# Surrogate-model predictions (not simulated directly)

* monolayer MoSe2 on TiN(110): ML-r2SCAN+rVV10 ideal work of separation (unrelaxed) 1.19 J/m2
* monolayer SnSe2 on Ga(010): ML-r2SCAN+rVV10 ideal work of separation (unrelaxed) 4.60 J/m2
* tungsten disulfide monolayer contacted by ruthenium(10-10): ML-r2SCAN+rVV10 ideal work of separation (unrelaxed) 1.57 J/m2
* molybdenum ditelluride monolayer contacted by tantalum(111): ML-r2SCAN+rVV10 ideal work of separation (unrelaxed) 1.62 J/m2
* gallium selenide monolayer contacted by titanium disulfide: ML-r2SCAN+rVV10 ideal work of separation (unrelaxed) 0.25 J/m2
* monolayer SnO on VS2: ML-r2SCAN+rVV10 ideal work of separation (unrelaxed) 0.26 J/m2
* molybdenum diselenide monolayer contacted by platinum ditelluride: ML-r2SCAN+rVV10 ideal work of separation (unrelaxed) 0.28 J/m2
* tungsten disulfide monolayer contacted by Nb<sub>2</sub>CS<sub>2</sub>: ML-r2SCAN+rVV10 ideal work of separation (unrelaxed) 0.33 J/m2
* monolayer TiS3 on Ta(111): ML-r2SCAN+rVV10 ideal work of separation (unrelaxed) 6.75 J/m2
* monolayer ZrS3 on Td-WTe2: ML-r2SCAN+rVV10 ideal work of separation (unrelaxed) 0.28 J/m2
* tin monosulfide monolayer contacted by hafnium(0001): ML-r2SCAN+rVV10 ideal work of separation (unrelaxed) 4.50 J/m2
* monolayer α-In2Se3 (octahedral In down) on RuO2(110): ML-r2SCAN+rVV10 ideal work of separation (unrelaxed) 0.48 J/m2
* lead iodide monolayer contacted by niobium diselenide: ML-r2SCAN+rVV10 ideal work of separation (unrelaxed) 0.20 J/m2
* WSi<sub>2</sub>N<sub>4</sub> monolayer contacted by iridium ditelluride: ML-r2SCAN+rVV10 ideal work of separation (unrelaxed) 0.29 J/m2
* monolayer SnS on Zn(0001): ML-r2SCAN+rVV10 ideal work of separation (unrelaxed) 0.54 J/m2
* monolayer Sb2Te3 on TaN(100): ML-r2SCAN+rVV10 ideal work of separation (unrelaxed) 1.86 J/m2
* bismuth oxyiodide monolayer contacted by palladium(100): ML-r2SCAN+rVV10 ideal work of separation (unrelaxed) 1.08 J/m2
* gallium telluride monolayer contacted by purple plague (111): ML-r2SCAN+rVV10 ideal work of separation (unrelaxed) 0.44 J/m2
* bismuth oxybromide monolayer contacted by platinum(100): ML-r2SCAN+rVV10 ideal work of separation (unrelaxed) 0.69 J/m2
* monolayer GaSe on Mo(111): ML-r2SCAN+rVV10 ideal work of separation (unrelaxed) 2.38 J/m2
* titanium trisulfide monolayer contacted by hafnium nitride (100): ML-r2SCAN+rVV10 ideal work of separation (unrelaxed) 3.55 J/m2
* monolayer GaTe on ZrC(100): ML-r2SCAN+rVV10 ideal work of separation (unrelaxed) 0.44 J/m2
* indium monoselenide monolayer contacted by titanium diselenide: ML-r2SCAN+rVV10 ideal work of separation (unrelaxed) 0.24 J/m2
* bismuth oxybromide monolayer contacted by cobalt disilicide (111): ML-r2SCAN+rVV10 ideal work of separation (unrelaxed) 0.28 J/m2
* zirconium diselenide monolayer contacted by dicalcium nitride: ML-r2SCAN+rVV10 ideal work of separation (unrelaxed) 1.97 J/m2
* monolayer ZrS3 on VS2: ML-r2SCAN+rVV10 ideal work of separation (unrelaxed) 0.29 J/m2
* phosphorene monolayer contacted by zirconium silicon sulfide: ML-r2SCAN+rVV10 ideal work of separation (unrelaxed) 0.31 J/m2
* tin selenide monolayer contacted by iron(110): ML-r2SCAN+rVV10 ideal work of separation (unrelaxed) 3.10 J/m2
* monolayer PtTe2 on TaC(100): ML-r2SCAN+rVV10 ideal work of separation (unrelaxed) 0.96 J/m2
* gallium(II) sulfide monolayer contacted by arsenic(0001): ML-r2SCAN+rVV10 ideal work of separation (unrelaxed) 0.22 J/m2
* α-In<sub>2</sub>Se<sub>3</sub> monolayer (tetrahedral indium down) contacted by gold(100): ML-r2SCAN+rVV10 ideal work of separation (unrelaxed) 0.57 J/m2
* monolayer phosphorene on RuAl(110): ML-r2SCAN+rVV10 ideal work of separation (unrelaxed) 3.83 J/m2